Q: What does ML-r2SCAN+rVV10 give for CuPTe4 in C2/c?
A: The mdh* is 1.97 m0.

Task: estimate the ML-r2SCAN meta-GGA result for BaSrLaNbO6 in P3.
Answer: mdh* 8.9 m0

Task: estimate the ML-r2SCAN+U+rVV10 result for RbCsMn2Br6 in C2/c.
Answer: mdh* 6.1 m0

Q: What does ML-r2SCAN meta-GGA give for BaLa2Hf10Mo3N22 in P21?
A: The mdh* is 3.47 m0.

Q: What does ML-r2SCAN meta-GGA give for BeAl2GaCl7F8 in Pna21?
A: The mdh* is 8.4 m0.

Q: What does ML-r2SCAN+rVV10 give for Si24H30F8N2O6 in P-1?
A: The mdh* is 4.9 m0.

Q: What does ML-r2SCAN meta-GGA give for nickel(II) tellurite (NiTeO3) in P21/c?
A: The mdh* is 5.5 m0.

Q: What does ML-r2SCAN meta-GGA give for Mg2Mn3VIn2O10 in Cm?
A: The mdh* is 7.2 m0.

Q: What does ML-r2SCAN+U give for Na4MnSbO6 in P-3?
A: The mdh* is 8.9 m0.

Task: estimate the ML-r2SCAN+rVV10 result for K2TlLaSe4 in P2/m.
Answer: mdh* 2.81 m0

Task: estimate the ML-r2SCAN+rVV10 result for Mg2SnS4 in P4122.
Answer: mdh* 4.3 m0

Task: estimate the ML-r2SCAN+rVV10 result for RbAg3HfS4 in P-43m.
Answer: mdh* 2.18 m0